Estimates, from a fitted model

Columns: ML-estimated out-of-plane lattice constant [Angstrom]; ML-estimated volume per atom V₀ [Å³]; ML-estimated room-temperature thermal conductivity [W/(m K)]
K0.2976Cs0.6944Lu1.096Gd0.03S2 (R-3m, No. 166): 27.76 26.8 1.86
Dy1 Ge2 I2 (I4/mmm, No. 139): 19.27 30.4 5.1
Ba2 O6 Te1 Zn1 (P-3m1, No. 164): 8.85 13.75 2.91
Ba1 C2 O6 Zn1 (R-3c, No. 167): 19.48 12.31 1.90
Rb1 S2 (P6/mmm, No. 191): 8.24 30.3 0.97
Co2CrO3FeP (P4/nmm): 8.47 10.59 4.92
V0.012Mo0.188Nb0.2Ta0.2Ti0.2Fe0.2Ge2 (P6222, No. 180): 8.42 15.62 7.6
Nb0.952Ga0.4B1.6 (P6/mmm, No. 191): 5.78 10.37 52
As4 I1 Na1 O6 (P6/mmm, No. 191): 9.14 17.50 2.39
Cd1 Na1 Sb1 (P63/mmc, No. 194): 7.98 27.2 1.19
Mo5P1.8Ga1.2 (I4/mcm, No. 140): 5.94 14.42 13.1
B1 Co1 Er3 S7 (P63, No. 173): 5.75 18.66 1.32
Lu1 N2 Ni2 (I4/mmm, No. 139): 8.32 10.65 22.3
As1 Co1 Rb1 (P4/nmm, No. 129): 10.72 27.0 4.04
K0.05Rb0.95YbO2 (R-3m, No. 166): 19.11 16.27 3.04
Ga1 La1 Nb1 (P63/mmc, No. 194): 8.45 23.6 3.59
Nd6RuBi2 (P-62m): 5.65 29.6 1.72
As1 Rb1 Zn1 (P4/nmm, No. 129): 9.99 27.8 2.81
Nb1 Pd3 Sn1 (P4mm, No. 99): 8.04 16.20 10.6
Ba1 F4 K1 (I4/mcm, No. 140): 8.31 17.66 1.65
Tb3Mg0.375Ba0.125SiO7 (P63, No. 173): 6.55 13.36 1.81
La3Mo2N6 (I4/mmm): 18.99 14.47 9.1
Co8 Er26 In9 (P4/mbm, No. 127): 6.15 24.5 1.48
Br9 K3 W2 (P63/m, No. 176): 10.87 30.6 0.88
B2.75P0.25Fe (P42/mnm): 5.32 7.90 18.7
Ba3 Pb1 Ru2 Se9 (P63/mmc, No. 194): 11.59 26.8 0.52
LaCo0.05Ni1.65N2 (I4/mmm): 12.34 12.78 7.1
KGeGa (P63mc): 9.65 27.4 5.2
Ti0.89Nb0.11 (P6/mmm, No. 191): 3.497 17.48 13.6
F6 Hf1 Mn1 (R-3, No. 148): 12.77 16.73 2.22
C1 Cr2 Ru1 (P63/mmc, No. 194): 7.59 10.53 23.9
Co2 S2 V1 (P63/mmc, No. 194): 8.19 13.23 5.00